compound  theory  remark  n-type SBH [eV]
Pm-3m LuPd(100)/F-43m ScNiSb(110)  ML-r²SCAN+rVV10 with HSE06 band edges  this method failed a lab check  0.29